Estimated by a model fitted to DFT

wurtzite GaN, V_Ga vacancy paired with a vacant Ga site by estimated HSE06 (remark: shallow levels aren't counted) → transition level above valence band (0/-1) 1.6 eV
α-quartz SiO2, one Al atom in place of a host Si atom and Zn substituting for Si on neighbouring sites by estimated HSE06 → energy released by the reaction Al_Si(-1) + Zn_Si(-2) → Al_Si–Zn_Si(-3) -2.07 eV
monoclinic HfO2 in P21/c, one N atom in an interstitial position and one N atom in an interstitial position side by side by estimated HSE06 → binding energy, neutral complex from neutral partners 1.87 eV
Hf0.5Zr0.5O2 in hafnia's polar orthorhombic form, with Hf and Zr in alternate (001) planes, Sc at a Hf site paired with interstitial O by ML-HSE06 (remark: shallow levels aren't counted) → thermodynamic charge transition level (+2/+1) from the valence band 0.62 eV
Al2O3, Cu_Al-V_Al pair in charge state -5, corundum by ML-r2SCAN → migration barrier 2.23 eV
β-Ga2O3, one In atom in place of a host Ga atom and the Ni interstitial side by side by ML-HSE06 → binding energy (Fermi level at mid-gap) -0.04 eV
2H-WS2 in P63/mmc, Cu_i-Ni_i complex by ML-estimated HSE06 (remark: shallow levels aren't counted) → +2/+1 charge-state transition energy above the VBM 0.14 eV
monoclinic ZrO2, O interstitial and Al at a site normally held by Zr on neighbouring sites by surrogate HSE06 → binding energy (positive if they attract) (Al_Zr(-1) + O_i(0) → Al_Zr–O_i(-1)) 0.55 eV
bixbyite In2O3, Li_In-Na_In complex by ML-predicted HSE06 → stabilization energy of the pair in Li_In(-1) + Na_In(-1) → Li_In–Na_In(-2) 0.78 eV
diamond-cubic Ge in Fd-3m, Pd-on-Ge substitution adjacent to one Ga atom in place of a host Ge atom by estimated HSE06 (remark: shallow levels aren't counted) → 0/-1 level relative to the VBM 0.33 eV
diamond cubic Si in Fd-3m, Si interstitial immediately neighbouring a single Na interstitial by estimated HSE06 (remark: shallow levels aren't counted) → CBM-referenced depth of ε(+1/0) 0.5 eV
cubic BN, complex of one Li atom in an interstitial position and interstitial Mn at nearest-neighbour separation by surrogate HSE06 → defect-pair binding energy for Li_i(+1) + Mn_i(+2) → Li_i–Mn_i(+3) -0.87 eV